Properties predicted by machine learning (not simulated directly):

compound, method, remark, result
"BaHfₓTi₁₋ₓO₃ (x = 0.25)/PbTiO₃, strained to LSAT (001)", an ML model of a dielectric-dependent hybrid + SOC, this method failed a lab check, barrier height for holes going from BaHf₀.₂₅Ti₀.₇₅O₃ to PbTiO₃ -1.24 eV
"β-(AlₓIn₁₋ₓ)₂O₃ (x = 0.75)/β-Al₀.₂₅In₀.₂₅Ga₁.₅O₃, strained to β-AlGaO₃ (2̄01)", an ML model of a dielectric-dependent hybrid + SOC, this method failed a lab check, barrier height for holes going from β-Al₁.₅In₀.₅O₃ to β-Al₀.₂₅In₀.₂₅Ga₁.₅O₃ -0.15 eV
"Sr₀.₅Pb₀.₅Zr₀.₇₅Ti₀.₂₅O₃/BaSnₓTi₁₋ₓO₃ (x = 0.25), strained to SrTiO₃ (001)", an ML model of a dielectric-dependent hybrid + SOC, this method failed a lab check, barrier height for holes going from Sr₀.₅Pb₀.₅Zr₀.₇₅Ti₀.₂₅O₃ to BaSn₀.₂₅Ti₀.₇₅O₃ 1.09 eV
"La₀.₅Bi₀.₅Sc₀.₅In₀.₅O₃/KTaO₃, strained to KNbO₃ (001)", an ML model of a dielectric-dependent hybrid + SOC, this method failed a lab check, barrier height for holes going from La₀.₅Bi₀.₅Sc₀.₅In₀.₅O₃ to KTaO₃ 0.91 eV
"KₓNa₁₋ₓTaO₃ (x = 0.5)/PbTiO₃, strained to AgTaO₃ (001)", an ML model of a dielectric-dependent hybrid + SOC, this method failed a lab check, barrier height for holes going from K₀.₅Na₀.₅TaO₃ to PbTiO₃ -1.34 eV
"Ca₀.₅Pb₀.₅Zr₀.₂₅Ti₀.₇₅O₃/SrHfO₃, strained to GdScO₃ (001)", an ML model of a dielectric-dependent hybrid + SOC, this method failed a lab check, barrier height for holes going from Ca₀.₅Pb₀.₅Zr₀.₂₅Ti₀.₇₅O₃ to SrHfO₃ 1.70 eV
"β-(AlₓGa₁₋ₓ)₂O₃ (x = 0.75)/β-(AlₓGa₁₋ₓ)₂O₃ (x = 0.625), strained to β-Ga₂O₃ (2̄01)", an ML model of a dielectric-dependent hybrid + SOC, this method failed a lab check, barrier height for holes going from β-Al₁.₅Ga₀.₅O₃ to β-Al₁.₂₅Ga₀.₇₅O₃ -0.09 eV
CaTiO3/K0.5Na0.5SbO3 on LaAlO3(001), an ML model of a dielectric-dependent hybrid + SOC, this method failed a lab check, barrier height for holes going from CaTiO₃ to K₀.₅Na₀.₅SbO₃ 0.88 eV
"β-(AlₓY₁₋ₓ)₂O₃ (x = 0.375)/β-(AlₓGa₁₋ₓ)₂O₃ (x = 0.625), strained to β-Al₁.₂₅Ga₀.₇₅O₃ (010)", an ML model of a dielectric-dependent hybrid + SOC, this method failed a lab check, barrier height for holes going from β-Al₀.₇₅Y₁.₂₅O₃ to β-Al₁.₂₅Ga₀.₇₅O₃ 0.13 eV
"β-(AlₓGa₁₋ₓ)₂O₃ (x = 0.625)/β-(InₓGa₁₋ₓ)₂O₃ (x = 0.125), strained to β-AlIn₀.₂₅Ga₀.₇₅O₃ (010)", an ML model of a dielectric-dependent hybrid + SOC, this method failed a lab check, barrier height for holes going from β-Al₁.₂₅Ga₀.₇₅O₃ to β-In₀.₂₅Ga₁.₇₅O₃ -0.05 eV
"KₓAg₁₋ₓSbO₃ (x = 0.5)/AgNbO₃, strained to NdGaO₃ (001)", an ML model of a dielectric-dependent hybrid + SOC, this method failed a lab check, barrier height for holes going from K₀.₅Ag₀.₅SbO₃ to AgNbO₃ -0.46 eV
"Ba₀.₅Pb₀.₅Hf₀.₇₅Ge₀.₂₅O₃/CaSnO₃, strained to PrScO₃ (001)", an ML model of a dielectric-dependent hybrid + SOC, this method failed a lab check, barrier height for holes going from Ba₀.₅Pb₀.₅Hf₀.₇₅Ge₀.₂₅O₃ to CaSnO₃ 1.12 eV
"LaInO₃/BaZrO₃, strained to Ba₀.₅Pb₀.₅Sn₀.₅Ti₀.₅O₃ (001)", an ML model of a dielectric-dependent hybrid + SOC, this method failed a lab check, barrier height for holes going from LaInO₃ to BaZrO₃ 0.52 eV
"YInO₃/LaScO₃, strained to Ba₀.₅Sr₀.₅TiO₃ (001)", an ML model of a dielectric-dependent hybrid + SOC, this method failed a lab check, barrier height for holes going from YInO₃ to LaScO₃ 0.14 eV
"BaSnS₃/BaₓCa₁₋ₓSnO₃ (x = 0.5), strained to BaSn₀.₇₅Ge₀.₂₅O₃ (001)", an ML model of a dielectric-dependent hybrid + SOC, this method failed a lab check, barrier height for holes going from BaSnS₃ to Ba₀.₅Ca₀.₅SnO₃ 0.39 eV
β-Al0.75Ga1.25O3/β-Al1.5Ga0.5O3 on β-Ga2O3(001), an ML model of a dielectric-dependent hybrid + SOC, this method failed a lab check, barrier height for holes going from β-Al₀.₇₅Ga₁.₂₅O₃ to β-Al₁.₅Ga₀.₅O₃ 0.23 eV